Estimated by a model fitted to DFT

polar orthorhombic HfO2, complex of an empty O lattice site and Fe substituting for Hf at nearest-neighbour separation | ML-estimated HSE06 (remark: shallow levels aren't counted) | location of ε(+3/+2) above the valence band edge 0.39 eV
4H-SiC [P63mc], B_Si substitution beside Ag substituting for Si | ML-HSE06 (remark: shallow levels aren't counted) | energy of the +1/0 transition above the valence band top 0.02 eV
monoclinic ZrO2, Cl_O-Nb_Zr complex | ML-estimated HSE06 (remark: shallow levels aren't counted) | thermodynamic 0/-1 level above the valence band 4.93 eV
wurtzite GaN, nearest-neighbor pair of an extra, interstitial Li atom and a Sn atom occupying a Ga site | ML-HSE06 | binding energy of the complex formed via Sn_Ga(+1) + Li_i(+1) → Sn_Ga–Li_i(+2) -0.45 eV
θ-Al2O3, Cu interstitial in charge state +2 | ML-HSE06 | migration barrier 0.34 eV
alpha-quartz SiO2 [P3221], complex of a single O interstitial and the F-on-O substitution at nearest-neighbour separation | surrogate HSE06 | fixed-charge binding energy (q = +1) 0.71 eV
silicon, P_Si-K_i complex | ML-HSE06 | binding energy of the 0 complex 0.08 eV